# ML estimates for known or invented materials (not calculations)

formula & space group & theory & bulk modulus K [GPa] \\
\hline
monoclinic Nb₈VN₃O₁₆ & #8 & ML-r2SCAN+U & 185 \\
tetragonal Sr₂ScO₃ & #129 & ML-r2SCAN meta-GGA & 93 \\
monoclinic Ba₃LiSc₂Al₄In₂ & #7 & ML-r2SCAN meta-GGA & 36.8 \\
orthorhombic ZnMnTiS₄ & #74 & ML-r2SCAN meta-GGA & 81 \\